Surrogate-model predictions

estimated r2SCAN+rVV10 run on I4/mmm BaO2(001) on R-3m NaScO2(0001) finished: work of separation (WoS) = 0.56 J m-2
estimated r2SCAN+rVV10 run on CuAl2-type ditungsten boride (101) covered by Cu3Au (111) (remark: this method has passed no lab check, and failed one on pairs that react) finished: interfacial cleavage energy = 3.76 J m-2
estimated r2SCAN+rVV10 run on anti-CdI2-type tantalum hemicarbide (0001) covered by CuZn (110) (remark: this method has passed no lab check, and failed one on pairs that react) finished: interfacial cleavage energy = 4.08 J m-2
estimated r2SCAN+rVV10 run on tantalum hemicarbide (01-11) [P-3m1]/Cu3Sn (001) [Pmmn] interface finished: work of separation (WoS) = 2.78 J m-2
estimated r2SCAN+rVV10 run on CuAu (001) [P4/mmm]/SrSn (111) [Cmcm] interface finished: work of separation (WoS) = 2.07 J m-2
estimated r2SCAN+rVV10 run on Mo2GaC (0001) [P6_3/mmc]/silver phosphate (110) [P-43n] interface (remark: this method failed a lab check: work of separation) finished: work of separation (WoS) = 2.87 J m-2
estimated r2SCAN+rVV10 run on P42/mnm FeGa3(101) on F-43m GaN(110) finished: work of separation (WoS) = 2.25 J m-2
estimated r2SCAN+rVV10 run on Co2MnSi (111) [Fm-3m]/beryllium telluride (111)A [F-43m] interface (remark: this method failed a lab check: work of separation) finished: work of separation (WoS) = 2.33 J m-2
estimated r2SCAN+rVV10 run on Zr-terminated aluminium diboride-type zirconium diboride (0001) covered by magnesium (0001) (remark: this method has passed no lab check, and failed one on pairs that react) finished: interfacial cleavage energy = 2.39 J m-2
estimated r2SCAN+rVV10 run on P-6m2 NbN(10-10) on F-43m CdTe(110) (remark: this method failed a lab check: work of separation) finished: work of separation (WoS) = 0.31 J m-2
estimated r2SCAN+rVV10 run on P63/m Nb3Se4(11-20) on Pm-3n Mo3Ga(100) finished: work of separation (WoS) = 2.09 J m-2
estimated r2SCAN+rVV10 run on tungsten disulfide (0001) [P6_3/mmc]/lanthanum oxysulfide (0001) [P-3m1] interface finished: work of separation (WoS) = 0.36 J m-2
estimated r2SCAN+rVV10 run on carbon (0001) [P6_3/mmc]/zirconia (110) [P2_1/c] interface (remark: this method failed a lab check: work of separation) finished: work of separation (WoS) = 0.41 J m-2
estimated r2SCAN+rVV10 run on lutetium (0001) [P6_3/mmc]/Sr3P4 (100) [Fdd2] interface (remark: this method failed a lab check: work of separation) finished: work of separation (WoS) = 2.27 J m-2
estimated r2SCAN+rVV10 run on tungsten disilicide (110) [I4/mmm]/KLaTe2 (0001) [R-3m] interface (remark: this method failed a lab check: work of separation) finished: work of separation (WoS) = 0.35 J m-2
estimated r2SCAN+rVV10 run on Ta-terminated aluminium diboride-type tantalum diboride (0001) covered by beryllium (0001) (remark: this method has passed no lab check, and failed one on pairs that react) finished: interfacial cleavage energy = 4.52 J m-2
estimated r2SCAN+rVV10 run on titanium diantimonide (110) [I4/mcm]/Ba4As2O (101) [I4/mmm] interface (remark: this method failed a lab check: work of separation) finished: work of separation (WoS) = 1.01 J m-2
estimated r2SCAN+rVV10 run on TmAu (110) [Pm-3m]/chromium monoboride (021) [Cmcm] interface finished: work of separation (WoS) = 3.62 J m-2
estimated r2SCAN+rVV10 run on PtSb (10-10) [P6_3/mmc]/MgAg (110) [Pm-3m] interface finished: work of separation (WoS) = 1.62 J m-2
estimated r2SCAN+rVV10 run on LaCd (110) [Pm-3m]/calcium fluoride (110) [Fm-3m] interface (remark: this method failed a lab check: work of separation) finished: work of separation (WoS) = 1.37 J m-2
estimated r2SCAN+rVV10 run on dihafnium sulfide (10-12) [P6_3/mmc]/tantalum diarsenide (20-1) [C2/m] interface finished: work of separation (WoS) = 3.55 J m-2
estimated r2SCAN+rVV10 run on lead sulfide (100) [Fm-3m]/AlInAs2 (001) [P-4m2] [zincblende (100)] interface finished: work of separation (WoS) = 0.75 J m-2
estimated r2SCAN+rVV10 run on LaMg (100) [Pm-3m]/AlInAs2 (100) [P-4m2] [zincblende (110)] interface (remark: this method failed a lab check: work of separation) finished: work of separation (WoS) = 1.93 J m-2
estimated r2SCAN+rVV10 run on HfRu (110) [Pm-3m]/indium fluoride (01-12) [R-3c] interface (remark: this method failed a lab check: work of separation) finished: work of separation (WoS) = 2.11 J m-2
estimated r2SCAN+rVV10 run on thorium (111) [Fm-3m]/zirconium monogermanide (010) [Pnma] interface finished: work of separation (WoS) = 2.61 J m-2
estimated r2SCAN+rVV10 run on P6/mmm ScB2(10-11) on P4/nmm AcOCl(001) (remark: this method failed a lab check: work of separation) finished: work of separation (WoS) = 0.47 J m-2
estimated r2SCAN+rVV10 run on P-6m2 NbN(10-10) on Pm-3m LaPd3(110) finished: work of separation (WoS) = 2.28 J m-2
estimated r2SCAN+rVV10 run on Fd-3m LuIr2(111) on Pa-3 PdSb2(111) finished: work of separation (WoS) = 2.92 J m-2
estimated r2SCAN+rVV10 run on vanadium phosphide (10-10) [P6_3/mmc]/neodymium oxychloride (001) [P4/nmm] interface (remark: this method failed a lab check: work of separation) finished: work of separation (WoS) = 0.29 J m-2
estimated r2SCAN+rVV10 run on molybdenum dioxide (010) [P2_1/c]/tantalum diboride (0001) [P6/mmm] interface finished: work of separation (WoS) = 3.58 J m-2
estimated r2SCAN+rVV10 run on I4/m Hf5Te4(110) on P63/mmc Ti2AlN(0001) finished: work of separation (WoS) = 2.57 J m-2
estimated r2SCAN+rVV10 run on tungsten (110) [Pm-3n]/TaNi3 (010) [Pmmn] interface finished: work of separation (WoS) = 5.38 J m-2